Mg0.7Bi0.3O1.15 on 4H-SiC / ML-r2SCAN with hybrid band edges (remark: a learned potential made the glass; this method failed a lab check) / conduction-band offset ΔEc (Mg0.7Bi0.3O1.15 relative to 4H-SiC): -0.58 eV